Rough figures, taken from calculations and perturbed at random

approximate HSE06 gives C on O's site next to F on O's site in Hf0.5Zr0.5O2 in hafnia's polar orthorhombic form, with Hf and Zr in alternate (001) planes a binding energy (positive if they attract) (C_O(0) + F_O(+1) → C_O–F_O(+1)) of 0.12 eV.

approximate HSE06 gives the Y_Zr-F_i complex in monoclinic ZrO2 (remark: Y_Zr–F_i(0) can rearrange into a lower defect; the host may rearrange around Y_Zr–F_i(0); Y_Zr–F_i can rearrange into a lower defect; the host may rearrange around F_i(0); F_i can rearrange into a lower defect) a neutral complex dissociation energy of 2.26 eV.

approximate HSE06 gives Sr on the Hf site paired with Ta substituting for Hf in monoclinic HfO2 (remark: the host may rearrange around Sr_Hf(0)) a E_B (neutral) of 4.03 eV.

approximate HSE06 predicts that a complex of the Ti-on-Si substitution and the O-on-C substitution at nearest-neighbour separation in 4H-SiC has a binding energy (positive if they attract) (O_C(+1) + Ti_Si(0) → O_C–Ti_Si(+1)) of 1.5 eV.

approximate HSE06 predicts that substitutional N on the O site in the first coordination shell of Ge on the In sublattice in bixbyite In2O3 (Ia-3) (remark: the host may rearrange around Ge_In–N_O(+5); Ge_In–N_O(+5) may not be converged; N_O(+5) may not be converged) has a binding energy (positive if they attract) (Fermi level at the host's own trapped hole's level) of -1.29 eV.

approximate HSE06 predicts that Sb on Si's site next to a vacancy of Si in silicon has a binding energy of the neutral pair of 1.74 eV.

approximate HSE06 predicts that a complex of the Zn vacancy and N substituting for O at nearest-neighbour separation in InGaZnO4 (P2/m) (an ordered alloy) (remark: the host may rearrange around N_O–v_Zn(+1); N_O–v_Zn can rearrange into a lower defect; the host may rearrange around v_Zn(+1); a lower state of v_Zn(+1) may be missing) has an association energy for N_O(0) + v_Zn(+1) → N_O–v_Zn(+1) of 3.02 eV.